Machine-learning estimates, not calculations

With estimated HSE06, we obtain for the Ti-on-Ga substitution as a nearest neighbour of Sn substituting for In in crystalline InGaZnO4, with Ga and Zn ordered in rows a binding energy when E_F lies at the valence band's top of -0.28 eV. Calculations on the nearest-neighbour configuration of N substituting for O and a single Se atom replacing O in θ-Al2O3 in C2/m with ML-predicted HSE06 yield a neutral complex dissociation energy of 0.35 eV. With ML-predicted HSE06, we obtain for a single N atom replacing C and one Ni atom in an interstitial position on neighbouring sites in diamond (C) a pair binding energy at total charge -2 of 1.68 eV. Calculations on the first-neighbour pair formed by a single K interstitial and a single Ni interstitial in monoclinic ZrO2 in P21/c with estimated HSE06 yield a binding energy in the neutral charge state of 0.57 eV.